Estimates, from a fitted model

Columns: ML-estimated fundamental band gap [electronvolts]; ML-estimated formation enthalpy [eV/atom]
CdSe0.08Te0.92, 1.44 -0.52
Bi0.04Sb2.96IO4, 2.43 -1.26
BiCl0.7I0.3O, 2.17 -1.24
Rb2BiB5N4O20, 3.57 -1.38
Pr0.56Al0.44H3, 2.98 -0.36
In4CO4, 2.18 -1.34
Li9ErB4Se2O18, 5.17 -2.35
Ce2BeS4, 2.31 -2.11
K2Sr3C3O9F2, 6.44 -2.63
BaAsSe3 (P21/c), 1.83 -1.08
Ba0.9Sr0.1Cu2SiSe4, 2.53 -0.94
BaGeSe2, 1.83 -1.29
Rb3HoCl6, 6.69 -2.43
Ca2AgAs4, 0.75 -0.72
CuBi(SiSe3)2, 1.17 -0.42
SnSb3.99Y0.01Te7, 0.35 -0.18
K2CdI4, 3.61 -1.29
SnNF, 2.63 -1.10
Rb2BaTa2S11, 2.21 -1.14
TlSbCr0.3S1.7O8, 2.78 -1.52
InP0.97Sb0.03, 1.28 -0.34
GeS0.5Te0.5, 0.85 -0.24
CuCd3(SCl2)2, 2.38 -0.98
K0.3Cs1.7SnSe3, 2.18 -1.06
VInCo2O5, 1.72 -1.83
Sr5CaSe6, 3.67 -2.33
ZnPdS2, 1.40 -0.65
Rb2AgAsS4, 2.16 -0.73
Ge0.12Sn0.88S (Pnma), 1.20 -0.49
In2TeS4, 2.03 -0.51
As2CuO7Sr, 3.01 -1.82
FeAg8P4, 0.45 -0.01